Machine-learning estimates, not calculations

| compound | symmetry | system | theory | remark | result |
|---|---|---|---|---|---|
| baddeleyite-type HfO2 | - | Cr–Sn defect pair (Cr_i–Sn_Hf) | ML-estimated DFT-HSE06 | shallow levels aren't counted | transition level above valence band (+2/+1) 2.8 eV |
| GaN | - | Na–Fe defect pair (Na_i–Fe_Ga) | estimated DFT-HSE06 | shallow levels aren't counted | transition level above valence band (+1/0) 2.04 eV |
| 4H-SiC | P63mc | Te on C's site next to Zn on Si's site | ML-DFT-HSE06 | shallow levels aren't counted | transition level above valence band (+1/0) 0.27 eV |
| Si | - | Si–Pt defect pair (Si_i–Pt_Si) | ML-estimated DFT-HSE06 | shallow levels aren't counted | transition level above valence band (0/-1) 0.93 eV |
| α-quartz GeO2 | P3121 | N–C defect pair (NO–CO) | ML-DFT-HSE06 | shallow levels aren't counted | transition level above valence band (+4/+3) 0.26 eV |
| θ-Al2O3 | C2/m | vacancy–Fe defect pair (VAl–FeAl) | ML-predicted DFT-HSE06 | shallow levels aren't counted | transition level above valence band (+1/0) 0.64 eV |
| HfZrO4 | Pc | Sc–Ga defect pair (ScHf–GaHf), alloy with ordered site occupancy | ML-DFT-HSE06 | shallow levels aren't counted | transition level above valence band (-2/-4) 5.41 eV |
| AlN | - | Fe–Y defect pair (Fe_i–Y_Al) | estimated DFT-HSE06 | shallow levels aren't counted | transition level above valence band (0/-1) 5.59 eV |